Machine-learning estimates, not calculations

According to estimated r²SCAN+rVV10, the Os (0001)/baddeleyite-structured ZrO<sub>2</sub> (111) interface (remark: this method failed a lab check: a work of adhesion's change between two substrates) has a work of separation of 1.56 J/m². According to estimated r²SCAN+rVV10, the Mo (110)/Y-terminated YB<sub>2</sub> (11−21) interface (remark: this method has passed no lab check, and failed one on pairs that react) has a work of separation of 2.4 J/m². At the estimated r²SCAN+rVV10 level, Fm-3m TaN(100) on Im-3 IrAs3(100) (remark: this method failed a lab check: work of separation) shows a work of separation of 1.73 J/m². At the estimated r²SCAN+rVV10 level, fcc Rh (111) on a cubic Li<sub>2</sub>AgSb (110) substrate (remark: this method failed a lab check: work of separation) shows a work of separation of 2.63 J/m².